Dy2MgGe2 in P4/mbm; ML-r²SCAN; elastic constant C13: 53 GPa
LaPd5P3 in Pnma, no. 62; ML-r²SCAN; elastic constant C13: 116 GPa
Pd4Cu3Sn in P4/mmm, no. 123; ML-r²SCAN; elastic constant C13: 156 GPa
SrMgTi2O6 in R3, no. 146; ML-r²SCAN; elastic constant C13: 82 GPa
CaLa3Ga2 in P4/mmm, no. 123; ML-r²SCAN; elastic constant C13: 25 GPa
Tm2Mg3Zr3Sc4S18 in R3, no. 146; ML-r²SCAN; elastic constant C13: 54 GPa
Ce2V2NiTeF16 in Cc, no. 9; ML-r²SCAN+U; elastic constant C13: 27 GPa
CsNiPaTe3 in P1; ML-r²SCAN+rVV10; elastic constant C13: 16 GPa
Ni4Cu7Zn in P-1; ML-r²SCAN; elastic constant C13: 114 GPa
ScCo4Fe6 in I-42m, no. 121; ML-r²SCAN; elastic constant C13: 115 GPa
Ag5Al2F12 in C2/m, no. 12; ML-r²SCAN; elastic constant C13: 47 GPa
CaSi6N8 in P-6m2, no. 187; ML-r²SCAN; elastic constant C13: 79 GPa